Estimates, from a fitted model

Columns: ML-estimated cell parameter a [ångströms]; ML-estimated enthalpy of formation from the elements [eV/atom]; ML-estimated Debye temperature θ_D [K]
Pt2Zr [No. 227] 7.15 -1.0 258
MnAgKS2 [No. 139] 4.361 -0.9 225
ZnGa2SiAs4 [I-42m] 5.564 -0.35 342
Ir0.6Sn0.4O2 [No. 136] 4.683 -1.2 465
Co0.95V0.05 [Fm-3m] 5.507 0.01 451
SbMo6S8 [No. 148] 9.21 -0.73 283
Zr0.87Y0.13O1.926 [No. 225] 5.993 -3.8 547
Ir5FeMg2C2 [No. 127] 6.85 -0.21 283